Formula  Space group  Theory  Result
B4Mn4Sc  P42/n  ML-r²SCAN  Poisson's ratio σ 0.201
Ga2Cu9Ni2Rh3  Fddd  ML-r²SCAN  hydrostatic bulk modulus 183 GPa
AuB2Cr  F-43m  ML-r²SCAN  net magnetic moment μ 0.000 μB per atom
Ba2GaLaO5  Imma  ML-r²SCAN  frequency of the strongest IR mode 328 cm-1